Surrogate-model predictions

crystal  space group  case  method  remark  result
ZnSe (zinc monoselenide)  -  Pd(i) diffusion, q=0  ML-HSE06  -  migration barrier 0.49 eV
low quartz (silicon(IV) oxide)  -  Cu(i)-K(i) pair  ML-estimated HSE06  -  E_bind for Cu(i)^{-1} + K(i)^{+1} -> (Cu(i)-K(i))^{0} (isolated defects minus complex) 1.93 eV
2H-MoS2  P63/mmc  Ge on Mo's site next to Y on Mo's site  ML-predicted HSE06  shallow levels aren't counted  (-2/-3) triple acceptor level above the valence band 1.06 eV
Si (elemental silicon)  -  Fe(i)-Si(i) pair  estimated HSE06  shallow levels aren't counted  (0/-1) acceptor level above the valence band 1.1 eV
beta-Ga2O3  C2/m  Ag on Ga's site next to N on O's site  ML-estimated HSE06  -  E_bind for Ag(Ga)^{-2} + N(O)^{-1} -> (Ag(Ga)-N(O))^{-3} (isolated defects minus complex) -1.08 eV
monoclinic ZrO2  P21/c  interstitial Ni next to interstitial O  estimated HSE06  shallow levels aren't counted  (+2/0) transition level above the valence band 1.92 eV
wurtzite AlN  P63mc  vacancy of N next to interstitial Li  ML-estimated HSE06  shallow levels aren't counted  (0/-1) acceptor level above the valence band 4.67 eV
monoclinic HfO2  P21/c  Mo on Hf's site next to interstitial Co  surrogate HSE06  shallow levels aren't counted  (0/-1) acceptor level above the valence band 4.35 eV
C  Fd-3m  interstitial Cu next to interstitial H  estimated HSE06  -  E_bind for Cu(i)^{+1} + H(i)^{0} -> (Cu(i)-H(i))^{+1} (isolated defects minus complex) 0.64 eV
4H-carborundum  -  B(C)-Mg(Si) pair  surrogate HSE06  -  E_bind for B(C)^{0} + Mg(Si)^{+1} -> (B(C)-Mg(Si))^{+1} (isolated defects minus complex) 1.51 eV
α-aluminum(III) oxide  -  C(Al)-Cd(Al) pair  estimated HSE06  shallow levels aren't counted  (-3/-4) transition level above the valence band 6.46 eV
h-BN  P63/mmc  Y on B's site next to interstitial F  ML-HSE06  -  E_bind for p-type limit, EF = Ev (isolated defects minus complex) 1.02 eV
GaN (gallium mononitride)  -  Cd(Ga)-Cu(i) pair  ML-HSE06  -  E_bind for Cd(Ga)^{-1} + Cu(i)^{+2} -> (Cd(Ga)-Cu(i))^{+1} (isolated defects minus complex) 1.32 eV
HfZrO4 (hafnium zirconate)  No. 7  W(Hf)-Vac(Hf) pair, ordered alloy  estimated HSE06  -  E_bind for W(Hf)^{+2} + Vac(Hf)^{-4} -> (W(Hf)-Vac(Hf))^{-2} (isolated defects minus complex) 1.86 eV
SiGe  No. 216  Br(i) diffusion, ordered zinc-blende, q=+3  ML-HSE06  -  migration barrier 2.07 eV
La2O3 (lanthanum sesquioxide)  No. 164  Br(i) diffusion, hexagonal, q=+1  estimated HSE06  -  migration barrier 1.17 eV